Estimated by a model fitted to DFT

We ran ML-estimated r²SCAN+rVV10 on a film of 1T-PtTe2 (0001) on fcc Pd (111) and found that its work of separation is 2.1 J/m².

When a film of D0a TaNi3 (001) on cubic CoSi2 (111) is calculated with ML-estimated r²SCAN+rVV10, the work of separation is 3.99 J/m².

When a film of hexagonal Ta3AlC2 (0001) on rhombohedral KYS2 (0001) is calculated with ML-estimated r²SCAN+rVV10 (remark: this method failed a lab check: work of separation), the work of separation is 0.44 J/m².

We ran ML-estimated r²SCAN+rVV10 on a film of tetragonal AgAlSe2 (101) on rhombohedral CuFeO2 (01-12) and found that its work of separation is 1.26 J/m².

We ran ML-estimated r²SCAN+rVV10 on a film of orthorhombic ZrSi (001) on triclinic HfZrO4 (101) [baddeleyite (-101)] (remark: this method failed a lab check: work of separation) and found that its work of separation is 1.84 J/m².

When a film of cubic SrS (100) on rhombohedral LiCoO2 (10-14) is calculated with ML-estimated r²SCAN+rVV10, the work of separation is 0.7 J/m².

When a film of D022 NbGa3 (101) on cubic Ba3SnO (100) is calculated with ML-estimated r²SCAN+rVV10, the work of separation is 1.73 J/m².

We ran ML-estimated r²SCAN+rVV10 on a film of tetragonal Ta5Ge3 (110) on tetragonal AlInAs2 (112) [zincblende (110)] (remark: this method failed a lab check: work of separation) and found that its work of separation is 2.22 J/m².

When a film of cubic SnF3 (100) on tetragonal BaZrN2 (001) is calculated with ML-estimated r²SCAN+rVV10, the work of separation is 0.74 J/m².

We ran ML-estimated r²SCAN+rVV10 on Fm-3m Al(111) on P6/mmm YCu5(10-10) and found that its work of separation is 2.44 J/m².

We ran ML-estimated r²SCAN+rVV10 on a film of L12 NbRh3 (111) on orthorhombic Y3Ge4 (001) and found that its work of separation is 3.2 J/m².

When Pm-3n Mo3Ga(100) on Pnma Co2Si(100) is calculated with ML-estimated r²SCAN+rVV10, the work of separation is 5.03 J/m².

When a film of tetragonal VNi3 (101) on hexagonal Zr5Si3 (10-11) is calculated with ML-estimated r²SCAN+rVV10, the work of separation is 4.59 J/m².

We ran ML-estimated r²SCAN+rVV10 on a film of hexagonal Mn5Ge3 (10-10) on fcc Al (111) and found that its work of separation is 2.15 J/m².

We ran ML-estimated r²SCAN+rVV10 on a film of bcc Li (100) on rhombohedral RbYS2 (0001) (remark: this method failed a lab check: work of separation) and found that its work of separation is 0.1 J/m².

When a film of orthorhombic ZrSi (010) on brownmillerite Ba2In2O5 (100) is calculated with ML-estimated r²SCAN+rVV10 (remark: this method failed a lab check: work of separation), the work of separation is 2.12 J/m².

When a film of orthorhombic VB (010) on orthorhombic AuSn4 (010) is calculated with ML-estimated r²SCAN+rVV10, the work of separation is 3.28 J/m².

When a film of wurtzite-derived Zn2PN3 (100) on rhombohedral NaNO3 (10-11) is calculated with ML-estimated r²SCAN+rVV10, the work of separation is 0.59 J/m².

We ran ML-estimated r²SCAN+rVV10 on R-3m Ba2PCl(10-14) on P42/ncm AuBr(001) and found that its work of separation is 0.43 J/m².

When a film of cubic Ge (110) on tetragonal CuInSe2 (110) is calculated with ML-estimated r²SCAN+rVV10, the work of separation is 1.55 J/m².

We ran ML-estimated r²SCAN+rVV10 on a film of cubic Fe (110) on trigonal BaMg2Sb2 (0001) (remark: this method failed a lab check: work of separation) and found that its work of separation is 1.83 J/m².

When P-6m2 ZrTe(10-11) on Pmc21 ScAlN2(100) [wurtzite (11-20)] is calculated with ML-estimated r²SCAN+rVV10 (remark: this method failed a lab check: work of separation), the work of separation is 1.91 J/m².

When a film of ilmenite-type CaSnO3 (01-12) on hexagonal K3Bi (10-10) is calculated with ML-estimated r²SCAN+rVV10, the work of separation is 0.6 J/m².

When Pm-3m YPd3(111) on Fm-3m VH2(111) is calculated with ML-estimated r²SCAN+rVV10, the work of separation is 2.63 J/m².